# Surrogate-model predictions for possibly hypothetical materials (not first-principles results)

Calculations on BaSr2MnPHF4 (space group R3m) with ML-r2SCAN and HSE06 yield an electronic permittivity of 3.78. With ML-HSE06, we obtain for Ga(HF2)F2 (space group Immm) an electronic permittivity of 2.02. Calculations on Cs2Lu2HN3 (space group P1) with ML-r²SCAN yield an electronic permittivity of 4.85. With ML-r²SCAN, we obtain for SnSeO4 (space group Pnna) an electronic permittivity of 3.88. With ML-r²SCAN, we obtain for BaGe2SO6 (space group R-3) an electronic permittivity of 3.37. With ML-HSE06, we obtain for Lu3ScNb4O12 (space group Pm) an electronic permittivity of 6.22. Calculations on Cd3ZnSe4 (space group P-43m) with ML-r2SCAN and r2SCAN+rVV10 yield an electronic permittivity of 6.51. Calculations on orthorhombic perovskite YInO3 with ML-r²SCAN yield an electronic permittivity by r2SCAN of 4.28.